Surrogate-model predictions

tetragonal Nb4N5(001) deposited on FeB-type TiB(001) by ML-predicted r²SCAN+rVV10 => separation work 3.55 J/m^2
orthorhombic InS(100) deposited on tetragonal Si3Ge(110) [diamond structure (100)] by ML-predicted r²SCAN+rVV10 => separation work 0.94 J/m^2
I41/amd TiO2(101) on I-42d CdSnAs2(110) by ML-predicted r²SCAN+rVV10 => separation work 0.3 J/m^2
NaCl-type NaI(110) deposited on cubic ZnTe(110) by ML-predicted r²SCAN+rVV10 => separation work 0.5 J/m^2
Pm-3m LaSn3(110) on Fd-3m Fe3O4(110) by ML-predicted r²SCAN+rVV10 => separation work 1.59 J/m^2
rhombohedral MgCN2(01-12) deposited on hexagonal ZnO(10-10) by ML-predicted r²SCAN+rVV10 => separation work 1.51 J/m^2
Fm-3m TbTe(100) on C2/m HgCdO2(11-1) by ML-predicted r²SCAN+rVV10 (remark: this method failed a lab check: work of separation) => separation work 2.22 J/m^2
orthorhombic ZrPtGe(001) deposited on tetragonal Ni3P(110) by ML-predicted r²SCAN+rVV10 => separation work 2.81 J/m^2
Os(0001) on Si3N4(0001) (α-silicon nitride structure) by ML-predicted r²SCAN+rVV10 (remark: this method failed its lab check) => ideal work of separation (W_sep) 2.19 J/m^2
ε-TaN-structured TaN(10−11) with a Pt3Sn(111) overlayer by ML-predicted r²SCAN+rVV10 (remark: this method has passed no lab check, and failed one on pairs that react) => ideal work of separation (W_sep) 3.05 J/m^2
I4/mcm W2B(211) on Fm-3m CaS(100) by ML-predicted r²SCAN+rVV10 (remark: this method failed a lab check: work of separation) => separation work 1.43 J/m^2
orthorhombic CaZrO3(100) deposited on cubic ZnAl2O4(110) by ML-predicted r²SCAN+rVV10 => separation work 2.94 J/m^2